trigonal CsCaSiTe3 in P-31m
functional: ML-r2SCAN+rVV10
estimated band gap: 2.06 eV

GaSb/Al0.3125Ga0.6875Sb on In0.125Al0.875Sb(001)
functional: ML-HSE06+SOC
remark: this method failed a lab check
hole barrier from the first layer into the second: 0.16 eV